Crystal	Symmetry	Theory	TD derived from the average phonon frequency [K]
WNb2	P63/mmc	ML-r2SCAN meta-GGA	318
HgAl2Te4	I-4	ML-r2SCAN+rVV10	279